Estimates, from a fitted model

Columns: ML-estimated elastic stiffness constant C33 [GPa]; ML-estimated formation enthalpy [eV/atom]; ML-estimated Debye temperature Θ_D [kelvin]
Sm$_{0.95}$Gd$_{0.05}$H$_3$O$_3$ (P6$_3$/m, #176): 109, -2.1, 383
MgSn$_{0.92}$Ni$_{0.08}$F$_6$: 81, -3.1, 376
Mg0.0088Zn0.0352Hf0.044Al0.912N: 344, -1.6, 827
Mg$_{0.063}$Zr$_{0.063}$Al$_{0.874}$As$_{0.6}$N$_{0.4}$: 160, -0.9, 431
KLiMoO$_4$: 44.6, -2.3, 288
Mg$_{0.044}$Hf$_{0.044}$C$_{0.0091}$Al$_{0.9029}$N: 335, -1.6, 829
Sr6Lu2Cu3O12: 217, -2.7, 399
VW2 (P6422): 429, -0.02, 363
Co$_3$Ge: 329, -0.13, 391
Sb0.7Se0.3: 44.3, -0.14, 198
SrRh0.4Ni1.6 (P63/mmc): 139, -0.17, 241
Mg$_{0.063}$Hf$_{0.063}$Al$_{0.6992}$Mn$_{0.1748}$N: 307, -1.5, 708
K$_4$Hf$_3$I$_2$N$_{10}$: 66, -0.9, 247
TiSiO$_4$: 349, -3.2, 727
Ir$_{0.24}$Cr$_{0.76}$O$_2$: 529, -1.7, 598
Yb$_2$Eu$_3$Cu$_{10}$: 93, -0.20, 211
NaB$_{0.8}$Tb$_{0.2}$O$_2$: 104, -2.7, 461
ZnSb2: 83, -0.12, 233
MgSiS$_3$ (R$\bar{3}$c, #167): 125, -1.2, 436
Er$_2$Cu$_3$I$_6$Cl$_6$: 32.6, -1.3, 132
ScMo$_2$B$_2$C: 424, -0.60, 586
NiBr$_3$: 40.0, -0.56, 166
Sn$_3$Sb$_4$ (P6$_3$/m, #176): 69, -0.05, 194
Sc0.6Mg0.4: 78, -0.10, 370